Estimates from a network trained on simulations for materials that may not exist (not simulated directly):

With ML-r2SCAN+rVV10 with HSE06 band edges, we obtain for GeS monolayer supported on Ti(0001) (remark: this method failed a lab check) an Ec − EF at the interface of 1.4 eV.

With ML-r2SCAN+rVV10 with HSE06 band edges, we obtain for WSi2N4 monolayer supported on Pb(100) (remark: this method failed a lab check) an Ec − EF at the interface of 0.8 eV.

Calculations on PbI2 monolayer supported on Pb(111) with ML-r2SCAN+rVV10 with HSE06 band edges (remark: this method failed a lab check) yield an Ec − EF at the interface of -0.3 eV.

Calculations on monolayer PtTe2 on VS2 with ML-r2SCAN+rVV10 with HSE06 band edges (remark: this method failed a lab check) yield an Ec − EF at the interface of 0.9 eV.

Calculations on SnSe monolayer supported on ZrSiSe with ML-r2SCAN+rVV10 with HSE06 band edges (remark: this method failed a lab check) yield an Ec − EF at the interface of 1.4 eV.

With ML-r2SCAN+rVV10 with HSE06 band edges, we obtain for HfSe2 monolayer supported on TiS2 (remark: this method failed a lab check) an Ec − EF at the interface of 1.0 eV.

Calculations on ZrS3 monolayer supported on Ta(110) with ML-r2SCAN+rVV10 with HSE06 band edges (remark: this method failed a lab check) yield an Ec − EF at the interface of 0.0 eV.

With ML-r2SCAN+rVV10 with HSE06 band edges, we obtain for monolayer GeS on graphite (remark: this method failed a lab check) an Ec − EF at the interface of 1.5 eV.